Estimated by a model fitted to DFT

With estimated r2SCAN+rVV10, we obtain for Ti2GaN(0001) (P63/mmc) deposited on NbSe2(0001) (P63/mmc) a work of separation (WoS) of 3.09 J/m^2.

Calculations on Pb(001) on TiB(210) (FeB structure) with estimated r2SCAN+rVV10 (remark: this method has passed no lab check, and failed one on pairs that react) yield an interfacial cleavage energy of 1.84 J/m^2.

With estimated r2SCAN+rVV10, we obtain for P-3m1 La2O3(0001) on Fm-3m AgBr(110) a work of separation (WoS) of 0.76 J/m^2.

With estimated r2SCAN+rVV10, we obtain for Pm-3m ThTe(110) on Pm-3n Nb3Au(100) a work of separation (WoS) of 2.57 J/m^2.

Calculations on Er(0001) (P63/mmc) deposited on Gd2BiO2(103) (I4/mmm) with estimated r2SCAN+rVV10 yield a work of separation (WoS) of 2.15 J/m^2.

Calculations on HfN(100) (Fm-3m) deposited on LiCl(100) (Fm-3m) with estimated r2SCAN+rVV10 (remark: this method failed a lab check: work of separation) yield a work of separation (WoS) of 0.62 J/m^2.

Calculations on GeTe(110) (Fm-3m) deposited on PbF4(001) (I4/mmm) with estimated r2SCAN+rVV10 yield a work of separation (WoS) of 1.4 J/m^2.

Calculations on Pm-3m TmTl(111) on R3m RbIO3(11-20) with estimated r2SCAN+rVV10 (remark: this method failed a lab check: work of separation) yield a work of separation (WoS) of 2.9 J/m^2.